# Output of a DFT surrogate for real and hypothetical materials (not calculations)

When Sr3CuGe5O14 (space group C2/c) is calculated with ML-HSE, the predicted minimum vertical gap between the valence and conduction bands is 4.25 eV.